Machine-learning estimates for real and hypothetical materials (not calculations)

We ran ML-r²SCAN on Ni2In3 on GaAs(001) and found that its interface energy per unit area is 0.91 J m⁻².
We ran ML-r²SCAN+rVV10 on monolayer MoSSe (Se side down) on Mg(0001) and found that its unrelaxed interfacial cleavage energy is 0.49 J m⁻².
When BL MoMgSO6 is calculated with ML-r²SCAN+rVV10 (remark: this method failed a lab check), the reversible work of separation per unit interface area is 0.419 J m⁻².
When BaSnAs2S6O12 in Pm-3m is calculated with ML-HSE, the estimated Eg is 3.37 eV.
We ran ML-r²SCAN on the Sc4Rh2Zn(10-10) surface in R-3m and found that its workfunction is 3.17 eV.
We ran ML-HSE06 with spin-orbit coupling where it matters, over all directions on BaCaSn2Te6 in P-1 and found that its electron band mass is 0.43 m0.
When the NaCa3CoO6(11-1) surface in C2 (from the bulk band edges) is calculated with ML-HSE, the E_vac − E_VBM is 5.00 eV.
We ran ML-r²SCAN on Ca3Mg2Zn7 in R-3m and found that its modulus of elasticity in shear is 30.8 GPa.